ML-DFT-r2SCAN predicts that Ag2Ir2RhMgY3 (space group No. 38) has a shear modulus G of 37 GPa.

ML-r2SCAN+rVV10 predicts that Ga2ZnBe4Te4Se4 (space group No. 166) has a shear modulus G of 25 GPa.

ML-r2SCAN+rVV10 predicts that Cs3SbSe4 (space group No. 19) has a shear modulus G of 6 GPa.

ML-DFT-r2SCAN predicts that InCu11RuO9 (space group R3m) has a shear modulus G of 15 GPa.

ML-DFT-r2SCAN gives ZrTaSiAs (space group No. 186) a shear modulus G of 93 GPa.

ML-r2SCAN+rVV10 gives MgAl3PO2F12 (space group No. 166) a shear modulus G of 58 GPa.

ML-DFT-r2SCAN predicts that Au2Pd3Ni (space group No. 65) has a shear modulus G of 45 GPa.

ML-DFT-r2SCAN gives YZr16Sn4Bi4C7 (space group Pmm2) a shear modulus G of 63 GPa.

ML-DFT-r2SCAN predicts that Y4MgP7Rh8 (space group No. 129) has a shear modulus G of 70 GPa.

ML-DFT-r2SCAN predicts that Y6Ni5Si5I (space group P-6m2) has a shear modulus G of 46 GPa.

ML-DFT-r2SCAN gives MnAu5Zn6 (space group Immm) a shear modulus G of 26 GPa.

ML-DFT-r2SCAN predicts that Ga2La3Si4 (space group No. 12) has a shear modulus G of 46 GPa.